ML estimates (not simulated directly).

With ML-r²SCAN, we obtain for SrYNi2In4 (Amm2, #38) a predicted E_gap of 0.0 eV.
Calculations on a film of AlP(100) on Ca2GeO4(100) with ML-r²SCAN+rVV10 with HSE06 band edges yield a VBM of AlP relative to Ca2GeO4 of 3.2 eV.
Calculations on the (010) surface plane of LaPaO4 (P2/c, #13) with ML-r²SCAN+rVV10 yield an E_vac − E_VBM of 6.5 eV.
With ML-r²SCAN, we obtain for Mg9Zr2PdAu (P-4) a predicted E_gap of 0.0 eV.
With ML-r²SCAN+rVV10, we obtain for IrZn2Sb (C2/m, #12) a G-modulus of 42 GPa.
With ML-HSE06 with spin–orbit coupling, we obtain for the In0.1875Ga0.8125As0.4375Sb0.5625/InAs0.25P0.75 heterojunction grown on GaSb(110) (remark: this method failed a lab check) a CBM of InAs0.25P0.75 relative to In0.1875Ga0.8125As0.4375Sb0.5625 of -0.2 eV.
Calculations on Fe6Zn5 (C2/m, #12) with ML-r²SCAN yield a predicted E_gap of 0.0 eV.
With ML-r²SCAN+rVV10, we obtain for the CuTe(001)/Mo2N(100) interface (remark: this method failed a lab check) a separation work of 1.3 J m-2.
With ML-HSE, we obtain for a tungsten dopant on a tantalum site in Li3TaS4 (P-43m, #215) (remark: further charges may be stable) an ε(0/−1) − Ev of 3.7 eV.
Calculations on Hf0.58La0.36Ta0.06Ox glass with ML-r²SCAN+rVV10 (remark: a learned potential made the glass) yield a density (d) of 8.1 g/cm^3.
Calculations on ML WSi2N4 contacted by Ta(100) with ML-r²SCAN+rVV10 with HSE06 band edges (remark: this method failed a lab check) yield an n-SBH of 0.2 eV.
With ML-r²SCAN+rVV10, we obtain for bilayer TiTeI (remark: this method failed a lab check) an interfacial work of separation of 0.26 J m-2.
With ML-r²SCAN with HSE06 band edges, we obtain for a manganese dopant on an yttrium site in YRh3O6 (Ibam, #72) (growth conditions most conducive to defect formation) (remark: further charges may be stable) a formation energy for EF in the middle of the band gap of 0.9 eV.
Calculations on the β-Al1.25In0.25Ga0.5O3/β-Al0.25Ga1.75O3 heterojunction grown on β-Al0.5In0.5GaO3(−201) with an ML model of a dielectric-dependent hybrid with spin–orbit coupling (remark: this method failed a lab check) yield a VBM of β-Al1.25In0.25Ga0.5O3 relative to β-Al0.25Ga1.75O3 of -0.2 eV.
Calculations on the (100) surface plane of CaAg10Ga2 (Fmmm, #69) with ML-r²SCAN yield a surface energy σ of 0.9 J m-2.
Calculations on a-ZrO2 with a CoPb metal gate, with 2 interfacial O atoms per nm² with ML-r²SCAN (remark: a learned potential made the glass) yield an unrelaxed work of separation of 1.0 J m-2.
With ML-r²SCAN+rVV10, we obtain for the NbSe2(0001)/FeSe2(001) interface (remark: this method failed a lab check) a separation work of 0.6 J m-2.
Calculations on amorphous Sn90Fe10 oxynitride with 80% N with ML-r²SCAN with HSE06's shift (remark: a learned potential made the glass; this method failed a lab check) yield a predicted Tauc optical gap of 1.6 eV.
Calculations on the (101) surface plane of YPdB2 (Pnma, #62) with ML-r²SCAN yield a surface energy σ of 1.6 J m-2.
With ML-HSE, we obtain for the (111) surface plane of podlesnoite (BaCa2(CO3)2F2) (from the bulk band edges) an E_vac − E_VBM of 7.1 eV.
With ML-r²SCAN+rVV10 with HSE06 band edges, we obtain for a bromine vacancy in Mg2SBr2 (R-3m, #166) (remark: further charges may be stable) an ε(0/−1) − Ev of 3.8 eV.
With ML-HSE, we obtain for C17H18Br2O (P21, #4) a predicted E_gap of 4.4 eV.
With ML-r²SCAN, we obtain for Ca3SbAlO3 (P63/mmc) (at 300 K) a lattice thermal conductivity κ_pure of isotopically pure material of 2.8 W/m-K.
Calculations on amorphous Zr48Hf38Pd14 oxide with ML-r²SCAN+rVV10 (remark: a learned potential made the glass) yield an elastic modulus (E) of 133 GPa.
Calculations on silicon boron oxynitride glass (Si0.78B0.22O0.314N1.051) with ML-r²SCAN with HSE06's shift (remark: a learned potential made the glass; this method failed a lab check) yield a predicted Tauc optical gap of 4.6 eV.
Calculations on an indium dopant on a cadmium site in CdZn4Se4S (Imm2, #44) (growth conditions most conducive to defect formation) with ML-r²SCAN with HSE06 band edges (remark: further charges may be stable) yield a formation energy for EF in the middle of the band gap of -0.1 eV.
With ML-r²SCAN+rVV10, we obtain for Ba3SrMg8N8 (Fmmm) a G-modulus of 50 GPa.
Calculations on amorphous Si66La34 oxynitride with 32% N with ML-HSE (remark: a learned potential made the glass) yield a predicted band gap Eg including band-tail states of 4.4 eV.
Calculations on the GaAs0.9375Sb0.0625/In0.1875Al0.1875Ga0.625As0.75Sb0.25 heterojunction grown on GaAs(001) with ML-HSE06 with spin–orbit coupling (remark: this method failed a lab check) yield a VBM of GaAs0.9375Sb0.0625 relative to In0.1875Al0.1875Ga0.625As0.75Sb0.25 of -0.3 eV.
Calculations on Ba5YHfMg5 (F-43m, #216) with ML-r²SCAN yield a compression modulus of 20 GPa.
With ML-r²SCAN with HSE06's shift, we obtain for S0.52Sb0.38Ge0.1 glass (remark: a learned potential made the glass; this method failed a lab check) a predicted Tauc optical gap of 1.2 eV.
Calculations on Si(110) covered by NiSb2 with ML-r²SCAN with HSE06 band edges (remark: this method failed a lab check) yield an n-SBH of 0.6 eV.